Q: What does ML-DFT-r2SCAN give for the sodium cadmium lead fluoride Na₂CdPbF₈ [Cmmm, orthorhombic]?
A: The hole mass parallel to the c-axis is 4 m0.

Q: What does ML-r2SCAN+U shifted to the HSE06 gap give for ZnFeSi4O10 [P4/ncc]?
A: The n at 589 nm is 1.6.

Q: What does ML-DFT-r2SCAN give for the strontium nickel hafnium nitride SrNiHf₂N₄ [Cmcm, orthorhombic]?
A: The crystallographic density Dx is 9 g/cm3.

Task: estimate the ML-DFT-r2SCAN result for intermetallic BaNiAl₉ [P6₃/mmc, hexagonal].
Answer: Poisson coefficient 0.25